Surrogate-model predictions

cubic Y2O3 [Ia-3], nearest-neighbor Be_Y–I_O pair by ML-estimated HSE06 (remark: shallow levels aren't counted) → trap depth Ec − Et (2−/0) 0.57 eV
rock-salt TiC [Fm-3m], vacancy-mediated arsenic diffusion on the titanium sublattice by ML-r2SCAN → migration barrier 4.81 eV